# Neural-network predictions

formula	functional	interface dipole [eV]
monoclinic ZnAs<sub>2</sub>(100)/trigonal HfS<sub>2</sub>(0001) stack	ML-r²SCAN+rVV10	-0.90
cubic HfO<sub>2</sub>(111)/InSe(0001) (P-6m2) stack	ML-r²SCAN+rVV10	0.20
rhombohedral RbLuS<sub>2</sub>(10-14)/orthorhombic SrBi<sub>2</sub>Ta<sub>2</sub>O<sub>9</sub>(100) stack	ML-r²SCAN+rVV10	-1.61
hexagonal CaP(10-10)/tetragonal KAgO(110) stack	ML-r²SCAN+rVV10	1.80
cubic K<sub>2</sub>O(110)/orthorhombic Sr<sub>3</sub>GeO(010) stack	ML-r²SCAN+rVV10	-1.43
trigonal MgBr<sub>2</sub>(0001)/rhombohedral KPrS<sub>2</sub>(10-14) stack	ML-r²SCAN+rVV10	-0.15
P42/mnm MgF2(110) on C2/m SrBi2O4(100), fit 2	ML-r²SCAN+rVV10	1.54
cubic RuAl(100)/cubic Li<sub>2</sub>AgSb(110) stack	ML-r²SCAN+rVV10	0.59
orthorhombic NdRhO<sub>3</sub>(100)/cubic CaF<sub>2</sub>(110) stack, coincidence cell 2	ML-r²SCAN+rVV10	1.35
rhombohedral Sb<sub>2</sub>TeSe<sub>2</sub>(0001)/triclinic Mg<sub>2</sub>V<sub>2</sub>O<sub>7</sub>(001) stack	ML-r²SCAN+rVV10	-0.21
P63/mmc Ti(0001) on Fm-3m CaO(100), fit 2	ML-r²SCAN+rVV10	3.91
hexagonal BaAgSb(10-10)/CuSnTe<sub>2</sub>(110) (I-42d) stack, coincidence cell 2	ML-r²SCAN+rVV10	-0.95
tetragonal PtS(110)/cubic CsPbBr<sub>3</sub>(100) stack	ML-r²SCAN+rVV10	0.88
I4/mmm TiAl3(001) on P63/mmc MoTe2(0001)	ML-r²SCAN+rVV10	-0.01
cubic BP(110)/tetragonal MgH<sub>2</sub>(101) stack	ML-r²SCAN+rVV10	1.60
cubic Au(111)/tetragonal CaGeN<sub>2</sub>(101) stack	ML-r²SCAN+rVV10	2.12
P-6m2 TaN(10-10) on C2/c SrSiO3(10-1)	ML-r²SCAN+rVV10	1.24
orthorhombic Cu<sub>2</sub>SnTe<sub>3</sub>(010)/tetragonal ZnSnSb<sub>2</sub>(100) stack	ML-r²SCAN+rVV10	0.12
P6/mmm ThNi2(10-10) on R-3m NaLuS2(10-14)	ML-r²SCAN+rVV10	1.36
Pn-3m SiC2N4(100) on F-43m SiC(110)	ML-r²SCAN+rVV10	1.01
I41/a SrZnF4(101) on R-3m Ba3V2O8(0001)	ML-r²SCAN+rVV10	1.89
monoclinic Mg<sub>3</sub>P<sub>2</sub>O<sub>8</sub>(011)/tetragonal SnO<sub>2</sub>(110) stack	ML-r²SCAN+rVV10	-0.06
orthorhombic YCrO<sub>3</sub>(001)/cubic ZnS(110) stack	ML-r²SCAN+rVV10	-1.04
cubic TiPtGe(110)/cubic AlSb(110) stack, coincidence cell 3	ML-r²SCAN+rVV10	0.09